{"formula": "melt-quenched amorphous Nb0.86Zr0.14OxNy (N/(N+O) = 0.43)", "xc": "ML-r2SCAN with HSE06's shift", "remark": "a learned potential made the glass; this method failed a lab check", "predicted Tauc gap [eV]": 2.95}